Estimated by a model fitted to DFT

When TaSe3(10-1) (P21/m) grown on RbLuO2(0001) (R-3m) is calculated with ML-estimated r²SCAN+rVV10 (remark: this method failed a lab check: work of separation), the work of separation W_sep is 0.4 J/m^2. When HfMo2(110) (Fd-3m) grown on Bi2Ru2O7(110) (Fd-3m) is calculated with ML-estimated r²SCAN+rVV10, the work of separation W_sep is 5 J/m^2. When NiAs(10-10) (P63/mmc) grown on BeSe(100) (F-43m) is calculated with ML-estimated r²SCAN+rVV10 (remark: this method failed a lab check: work of separation), the work of separation W_sep is 0.6 J/m^2. We ran ML-estimated r²SCAN+rVV10 on Nb2AlC(0001) (P63/mmc) grown on NiMnSb(111) (F-43m) and found that its work of separation W_sep is 3.7 J/m^2. We ran ML-estimated r²SCAN+rVV10 on SrMg2Sb2(0001) (P-3m1) grown on MgBr2(0001) (P-3m1) and found that its work of separation W_sep is 0.2 J/m^2. When TiIr3(100) (Pm-3m) grown on NaF(100) (Fm-3m) is calculated with ML-estimated r²SCAN+rVV10 (remark: this method failed a lab check: work of separation), the work of separation W_sep is 0.5 J/m^2. We ran ML-estimated r²SCAN+rVV10 on Fe3Al(110) (Fm-3m) grown on Hf5Al3N(10-10) (P63/mcm) and found that its work of separation W_sep is 3.5 J/m^2. When Ti2GaN(10-11) (P63/mmc) grown on Pt(100) (Fm-3m) is calculated with ML-estimated r²SCAN+rVV10, the work of separation W_sep is 4.6 J/m^2.